ML estimates for possibly hypothetical materials

When the (001) surface of Ba2SnO4 [P-4n2] (from the bulk band edges) is calculated with ML-r2SCAN meta-GGA, the ionization energy is 4.1 eV.

When a Rb2Sc2PaS6(001) slab [C2/m] (from the bulk band edges) is calculated with ML-r2SCAN+rVV10, the ionization energy is 1.7 eV.

We ran ML-HSE06 hybrid DFT on a SrScCuS3(011) slab [Cmcm] (from the bulk band edges) and found that its ionization energy is 6.0 eV.

We ran ML-r2SCAN+U on a Co2FeO4(011) slab [Imma] (from the bulk band edges) and found that its ionization energy is 4.6 eV.

When the (102) surface of GdZnSbO [P4/nmm] (from the bulk band edges) is calculated with ML-r2SCAN meta-GGA, the ionization energy is 3.8 eV.

We ran ML-r2SCAN+rVV10 on the (11-4) surface of RbMgAlP2 [P21/c] (from the bulk band edges) and found that its ionization energy is 4.0 eV.

We ran ML-r2SCAN meta-GGA on the (0001) surface of MoN2 [P63/mmc] (from the bulk band edges) and found that its ionization energy is 6.9 eV.

We ran ML-HSE06 hybrid DFT on a Cu3Ag3PbSn3Si6P12(01-12) slab [R3m] (from the bulk band edges) and found that its ionization energy is 4.9 eV.

When a Ba2FeTaO6(110) slab [Fm-3m] (from the bulk band edges) is calculated with ML-r2SCAN+U, the ionization energy is 6.5 eV.

We ran ML-HSE06 hybrid DFT on a Ba2Ni2ClF7(20-1) slab [P2_1/m] (from the bulk band edges) and found that its ionization energy is 7.7 eV.

We ran ML-HSE06 hybrid DFT on a SrLaFeO4(110) slab [I4mm] (from the bulk band edges) and found that its ionization energy is 6.1 eV.

We ran ML-HSE06 hybrid DFT on a LaCuO2(11-20) slab [R-3m] (from the bulk band edges) and found that its ionization energy is 4.7 eV.

When the (11-1) surface of Zn2Sc2O5 [C2/c] (from the bulk band edges) is calculated with ML-r2SCAN meta-GGA, the ionization energy is 5.9 eV.

We ran ML-HSE06 hybrid DFT on a NiVO4·H2O(001) slab [C2/c] (from the bulk band edges) and found that its ionization energy is 7.9 eV.

When a GeSbSe4(100) slab [C2/c] (from the bulk band edges) is calculated with ML-r2SCAN+rVV10, the ionization energy is 5.5 eV.

When the (11-1) surface of Cu2C3N3H5I2 [P-1] (from the bulk band edges) is calculated with ML-HSE06 hybrid DFT, the ionization energy is 5.7 eV.

When a SiAs(20-1) slab [C2/m] (from the bulk band edges) is calculated with ML-HSE06 hybrid DFT, the ionization energy is 5.2 eV.

We ran ML-r2SCAN meta-GGA on the (010) surface of Sr2Nb2O7 [Cmcm] (from the bulk band edges) and found that its ionization energy is 6.9 eV.

We ran ML-HSE06 hybrid DFT on a CaNa2S2(100) slab [Pnma] (from the bulk band edges) and found that its ionization energy is 4.6 eV.

When the (101) surface of Ba2ZnCuO4 [P4/mnc] (from the bulk band edges) is calculated with ML-HSE06 hybrid DFT, the ionization energy is 4.1 eV.

When the (4-1-32) surface of NaBiS2 [R-3] (from the bulk band edges) is calculated with ML-r2SCAN meta-GGA, the ionization energy is 5.1 eV.

We ran ML-HSE06 hybrid DFT on a CaCdB2P2S2(11-20) slab [R3m] (from the bulk band edges) and found that its ionization energy is 5.0 eV.

We ran ML-r2SCAN+rVV10 on the (110) surface of Tl2SnGa2S6 [P-3] (from the bulk band edges) and found that its ionization energy is 5.8 eV.

We ran ML-r2SCAN+U on a Mg2Co(BO3)2(11-2) slab [C2/m] (from the bulk band edges) and found that its ionization energy is 5.9 eV.